# Approximate values from a learned model

With ML-r2SCAN, we obtain for RbNbO2F2 [P21/c, no. 14] a non-SOC r2SCAN band gap of 3.60 eV.

Calculations on GeSeS [P21/c, no. 14] with ML-r2SCAN and r2SCAN+rVV10 yield an ionic dielectric constant of 1.83.

Calculations on MgRh6As4 [P-6m2, no. 187] with ML-r2SCAN yield a vibrational free energy at 100 K of 26.8 meV per atom.

With ML-r2SCAN, we obtain for SiGe4SbTe8 [R-3, no. 148] a net magnetic moment μ of 0.000 μB per atom.